We used a machine-learned model to estimate what the named method would give for every value below; these are not calculations or measurements. Some random noise has been added.

If you need the relaxed separation work for Cu(001) on ζ-Fe2N-type V2C(111) with a sheet density of 6.7e14 O atoms per cm² between them (remark: not checked against measurements), ML-r2SCAN gives 1.3 J/m2.
System: an extra Ru atom between lattice sites paired with interstitial Ag at nearest-neighbour distance in quartz-type GeO2 (remark: all defects neutral); functional: ML-HSE06; defect-pair binding energy: 0.7 eV.
For the binding energy (cost of moving the two defects far apart, all species neutral) of the nearest-neighbour pair of Mn at an interstitial site and substitutional B on the N site in Si2N2O (Cmc21), ML-HSE06 yields 5.0 eV.
The table lists the ML-r2SCAN film-substrate work of separation (including relaxation, with the impurity remaining on the surface where it is more stable) for the La(001)/YF3(010) (β-YF3 structure) interface with 8.4 atoms of C per square nanometre (remark: not checked against measurements) as 0.8 J/m2.
Question: For an extra Ta atom between lattice sites bound to a cluster of three In substituted next to a vacancy in Ge, what is the interstitial detachment energy (cost of moving the added interstitial far from the cluster, all species neutral) in ML-HSE06? Answer: 2.2 eV.
If ML-HSE06 is used for a dopant-vacancy complex of composition In2V in germanium after capturing the Au interstitial (remark: all defects neutral), the resulting interstitial trapping energy is 3.50 eV.
